# Estimates from a network trained on simulations (not calculations)

At the ML-r2SCAN+rVV10 with HSE06 band edges level, the cubic Ca₃SnO(100)/rhombohedral Ba₃As₂O₈(0001) interface shows a valence offset (film less substrate) of 5.95 eV.